Surrogate-model predictions for real and hypothetical materials (not first-principles results).

crystal & symmetry & system & theory & remark & result \\
\hline
CaLa₂ZnO₅ & No. 140 & vacant La site (Va_La), Δμ at the growth limit of lowest defect ΔH_f & ML-r2SCAN with HSE06 band edges & further charges may be stable & formation energy with Fermi level in mid gap -0.02 eV \\
orthorhombic perovskite NaMgF₃(010) deposited on rhombohedral RbLaO₂(10-14) & - & - & ML-r2SCAN+rVV10 with HSE06 band edges & - & valence offset (film less substrate) -3.51 eV \\
LaAl0.75Sc0.25O3/KTaO3 on AgNbO3(001) & - & - & an ML model of a dielectric-dependent hybrid + SOC & this method failed a lab check & electron barrier from the first layer into the second -2.42 eV \\
CaRh₂GeSi & No. 129 & (110) facet & ML-r²SCAN & - & surface energy 1.38 J/m2 \\